Predictions of a model fitted to DFT for materials that may not exist (not simulated directly)

[ML-r2SCAN meta-GGA] Sn2Sr2Sc (105) [I4/mmm, no. 139]: specific surface energy = 0.64 J/m²
[ML-r2SCAN with HSE06 band edges] MgGeO3 (magnesium metagermanate) [C2/c, no. 15], Mg-site Ga, at the allowed chemical potentials that minimize its formation energy (remark: further charges may be stable): midgap formation energy = -0.58 eV
[ML-HSE06 hybrid DFT] InHg2CuS4 [I-42m, no. 121], Hg self-interstitial (remark: further charges may be stable): charge-state transition level (-1/0) referenced to the VBM = 1.03 eV
[ML-r2SCAN meta-GGA] Cu3LaAs3 [Cm, no. 8]: ΔHf = -0.52 eV per atom
[ML-r2SCAN meta-GGA] NbCoYCaO6 [P2_1, no. 4]: shear modulus = 71 GPa
[ML-r2SCAN+rVV10] Ga4Bi2SeS10 [C2/m]: estimated band gap = 1.27 eV
[ML-r2SCAN meta-GGA] MoHf3N6 (101) [P1, no. 1]: specific surface energy = 1.41 J/m²
[ML-r2SCAN+rVV10] bilayer SrTe2 (remark: this method failed a lab check): work of separation = 0.321 J/m²
[ML-r2SCAN+rVV10] single-layer WSi2N4 supported on ZrN(100): energy per unit area to separate the interface into unrelaxed slabs = 0.61 J/m²
[ML-r2SCAN+rVV10] amorphous SiO2–SrO–BaO (69 mol% SiO2, 17 mol% SrO, 14 mol% BaO) (remark: a learned potential made the glass): Young's modulus = 59 GPa
[ML-r2SCAN+rVV10] Sn(100)/fluorite-type CeO2(111) interface (remark: this method failed a lab check): work of separation = 0.82 J/m²
[ML-r2SCAN meta-GGA] Pt2Ni5 (010) [Ibam, no. 72]: specific surface energy = 2.00 J/m²
[ML-r2SCAN meta-GGA] Ti3Ni/a-ZrO2 interface, interfacial oxygen 4.5 nm⁻² (remark: a learned potential made the glass; this method failed a lab check): effective work function (EWF) = 3.67 eV
[ML-r2SCAN+rVV10 with HSE06 band edges] Fm-3m Ir(110) on I213 Hg3S2Cl2(100) (remark: this method failed a lab check): electron Schottky barrier = 0.85 eV
[ML-HSE06 + SOC] InSb/InAs heterostructure, coherently strained to (001)-oriented In0.625Ga0.375Sb (remark: this method failed a lab check): VBO (first layer relative to the second layer) = 0.43 eV
[ML-r2SCAN+U and HSE06] FeCoBr6 [P-1, no. 2]: static dielectric constant = 9.4
[ML-HSE06 on a learned potential's paths] NiP2 [P-3m1], P migration by the vacancy mechanism, charge: -2, path: the easiest: migration barrier = 0.79 eV
[ML-r2SCAN meta-GGA] SbP2O7 (010) [Pna2_1, no. 33]: specific surface energy = 0.57 J/m²
[ML-DFT (PBEsol)] Pd4LaB [P6/mmm, no. 191]: room-temperature resistivity = 23.9 μΩ-cm
[ML-r2SCAN meta-GGA] GdAl23Si6O48 [Pm]: static dielectric constant = 8.4
[ML-r2SCAN+U] MnCaRbCl5 [C2/c, no. 15]: CBM effective mass = 0.80 mₑ
[ML-r2SCAN meta-GGA] Pd5Cu2Mn15Ca9 [P4/mmm, no. 123]: estimated band gap = 0.00 eV
[ML-r2SCAN+rVV10] GdTlPo2 [R-3m], neutral Gd vacancy, Gd-rich: defect formation enthalpy ΔHf = 3.97 eV
[ML-r2SCAN meta-GGA] Zn11AuSc [C2/m, no. 12]: plasma frequency = 5.49 eV